Surrogate-model predictions

Ce(111) bonded to Sr-ended SrSnO₃(010) (orthorhombic perovskite type)
functional: surrogate r²SCAN+rVV10
remark: this method failed a lab check: a work of adhesion's change between two substrates
ideal work of separation (W_sep): 1.54 J m⁻²